Properties predicted by machine learning (not calculations).

[ML-HSE06] monoclinic EuPS₃ [P2₁/c], missing europium atom (remark: further charges may be stable): charge-state transition level (0/-) referenced to the VBM = 0.67 eV